Predictions of a model fitted to DFT (not calculations)

1. KNbO3/BiGaO3 interface, pseudomorphic on LaAlO3(001): an ML model of a dielectric-dependent hybrid with spin–orbit coupling (remark: this method failed a lab check) Ev(first layer) - Ev(second layer) -1.02 eV
2. K0.5Ag0.5NbO3/KTaO3 on LaInO3(001): an ML model of a dielectric-dependent hybrid with spin–orbit coupling (remark: this method failed a lab check) Ev(first layer) - Ev(second layer) 0.33 eV
3. β-Al0.75Ga1.25O3/β-ScInO3 interface, pseudomorphic on β-Ga2O3(−201): an ML model of a dielectric-dependent hybrid with spin–orbit coupling (remark: this method failed a lab check) Ev(first layer) - Ev(second layer) -0.64 eV
4. β-Al0.25In0.25Ga1.5O3/β-Al0.75Ga1.25O3 interface, pseudomorphic on β-In0.25Ga1.75O3(010): an ML model of a dielectric-dependent hybrid with spin–orbit coupling (remark: this method failed a lab check) Ev(first layer) - Ev(second layer) -0.03 eV